Surrogate-model predictions

When Sr (001) deposited on rock salt-structured LiF (001) is calculated with surrogate r²SCAN+rVV10 (remark: this method failed a lab check: a work of adhesion's change between two substrates), the work of separation is 0.24 J/m².

When the Zr₅Te₄ (110)/CaHCl (001) interface is calculated with surrogate r²SCAN+rVV10 (remark: this method failed a lab check: work of separation), the work of separation is 0.38 J/m².

We ran surrogate r²SCAN+rVV10 on the BaMg₂P₂ (0001)/SbI₃ (0001) interface and found that its work of separation is 0.44 J/m².

We ran surrogate r²SCAN+rVV10 on the NdMg₂ (110)/RbDyO₂ (0001) interface (remark: this method failed a lab check: work of separation) and found that its work of separation is 0.29 J/m².